ScPt2Ga7 in I4/mmm
functional: ML-DFT-r2SCAN
intraband plasma frequency: 5.40 eV

BaIr₂Be₂ in I4/mmm
functional: ML-DFT-r2SCAN
intraband plasma frequency: 2.60 eV

Ni₆GeTe₂ in I4mm
functional: ML-DFT-r2SCAN
intraband plasma frequency: 3.31 eV

YbOs₂Si₂ in I4/mmm
functional: ML-DFT-r2SCAN
intraband plasma frequency: 3.48 eV